ML estimates for known or invented materials (not calculations):

[ML-r2SCAN] LiBaGaN2 (C2/m, No. 12): mean electron effective mass = 0.5 electron masses
[ML-r2SCAN] SrMgOS (Cmcm, No. 63): mean electron effective mass = 0.4 electron masses